# Estimates from a network trained on simulations for materials that may not exist

| formula | theory | remark | n-SBH [eV] |
|---|---|---|---|
| AuCu/diamond(110) interface | ML-r2SCAN with HSE06 band edges | this method failed a lab check | 3.93 |
| Zr5Si3/AlN(10-10) interface | ML-r2SCAN with HSE06 band edges | this method failed a lab check | 2.38 |
| V3Pt/α-Ga2O3(0001) interface | ML-r2SCAN with HSE06 band edges | this method failed a lab check | 0.35 |
| TiAl2 on CdTe(110) | ML-r2SCAN with HSE06 band edges | this method failed a lab check | 0.03 |
| ZrRuSi on SiGe(110) | ML-r2SCAN with HSE06 band edges | this method failed a lab check | 0.53 |
| VCoSi on 4H-SiC(0001) | ML-r2SCAN with HSE06 band edges | this method failed a lab check | 1.17 |
| CuS2/H-terminated diamond(111) interface | ML-r2SCAN with HSE06 band edges | this method failed a lab check | 4.82 |
| NbTe2/GaN(000-1) interface | ML-r2SCAN with HSE06 band edges | this method failed a lab check | 1.27 |
| TaSi2 on GaP(110) | ML-r2SCAN with HSE06 band edges | this method failed a lab check | 1.20 |
| Zr3Co on AlGaN2(0001) | ML-r2SCAN with HSE06 band edges | this method failed a lab check | 0.90 |
| Ni2In on diamond(001) | ML-r2SCAN with HSE06 band edges | this method failed a lab check | 4.35 |
| YAu/4H-SiC(0001) interface | ML-r2SCAN with HSE06 band edges | this method failed a lab check | 1.39 |
| LaPt2/AlGaN2(10-10) interface | ML-r2SCAN with HSE06 band edges | this method failed a lab check | 2.42 |
| TiRh3/ZnTe(110) interface | ML-r2SCAN with HSE06 band edges | this method failed a lab check | 1.09 |
| Ni5Ga3 on SiGe(110) | ML-r2SCAN with HSE06 band edges | this method failed a lab check | 0.65 |
| Pd3P on CdZnTe2(110) | ML-r2SCAN with HSE06 band edges | this method failed a lab check | 0.67 |
| BaGe/AlGaN2(0001) interface | ML-r2SCAN with HSE06 band edges | this method failed a lab check | 0.71 |
| WRh3/BP(001) interface | ML-r2SCAN with HSE06 band edges | this method failed a lab check | 1.33 |
| HfNi2Ga/AlN(0001) interface | ML-r2SCAN with HSE06 band edges | this method failed a lab check | 2.44 |
| Ti2Ga3/4H-SiC(000-1) interface | ML-r2SCAN with HSE06 band edges | this method failed a lab check | 1.18 |
| ScGa2 on Ga2AsSb(110) | ML-r2SCAN with HSE06 band edges | this method failed a lab check | 0.01 |
| Ru2Si on 3C-SiC(001) | ML-r2SCAN with HSE06 band edges | this method failed a lab check | 0.62 |
| LaSn3 on Ga2AsSb(001) | ML-r2SCAN with HSE06 band edges | this method failed a lab check | -0.12 |
| YCu5 on SiGe(110) | ML-r2SCAN with HSE06 band edges | this method failed a lab check | 0.56 |